Compound; Space group; System; Functional; Remark; Result
Th2Se5; Pbcn, no. 60; Ca_Se; ML-HSE06; further charges may be stable; transition level above valence band (0/-1) 0.66 eV
BaGa2Se4; Cccm, no. 66; (310) slab, from the bulk band edges; ML-HSE06; -; ionization energy 6.18 eV
monolayer TiS3 on PtTe2; -; -; ML-r2SCAN+rVV10; -; unrelaxed work of separation 0.34 J/m²
film of tetragonal Sr2Nb5O9(001) on cubic CdSe(100); -; -; ML-r2SCAN+rVV10 with HSE06 band edges; this method failed a lab check; electron barrier -0.44 eV
a-KSeS (atomic ratio K:Se:S = 30:41:29); -; -; ML-r2SCAN; a learned potential made the glass; static dielectric constant 9.4
SrSiB2O6; P212121, no. 19; B diffusion via vacancies, ion charge: 3, path: the easiest; ML-r2SCAN on a learned potential's paths; -; migration barrier 1.56 eV
SrSeO4 (strontium selenate); I41/a, no. 88; -; ML-r2SCAN, quasi-harmonic to first order; -; mean linear thermal expansion at 300 K by r2SCAN 13.6 10⁻⁶/K
CaNi5Sn6; Cmmm; -; ML-r2SCAN; -; plasma frequency 4.22 eV
orthorhombic Sc2Se3(001)/rhombohedral Y6WO12(10-11) interface, coincidence cell 2; -; -; ML-r2SCAN+rVV10 with HSE06 band edges; -; valence offset (film less substrate) 2.66 eV
TiZrSiB amorphous alloy (atomic ratio Ti:Zr:Si:B = 46:25:13:16); -; -; ML-r2SCAN; "a learned potential made the glass; the modulus is about 15% above a fully relaxed glass's"; Young's modulus 124 GPa
OsS2Cl12; P-1, no. 2; -; ML-r2SCAN+rVV10; -; shear modulus 6.0 GPa
CaRh4Ge2; P321, no. 150; -; ML-r2SCAN; -; plasma frequency 2.33 eV